Values estimated by a neural network

We ran ML-r2SCAN+rVV10 on a W(110) coating on RuB2(110) (ruthenium diboride type) (remark: this method failed a lab check) and found that its ideal work of separation is 5.14 J m-2.

When the In0.375Ga0.625As0.8125Sb0.1875/SiGe (Ge fraction 0.90625) heterojunction (substrate: InP(001)) is calculated with ML-HSE06 with spin–orbit coupling (remark: this method failed a lab check), the ΔE_c (second layer relative to the first layer) is 0.11 eV.

We ran ML-r2SCAN+U+rVV10 on In2Cl3Br3 [Pm] and found that its conduction-band effective mass is 0.43 m₀.

When MgAl2GeN4 [P-6m2] (temperature: 300) is calculated with ML-r2SCAN+rVV10, the direction-averaged phonon thermal conductivity of the isotopically pure crystal at 300 K from the Boltzmann transport equation with r2SCAN is 99 W m⁻¹ K⁻¹.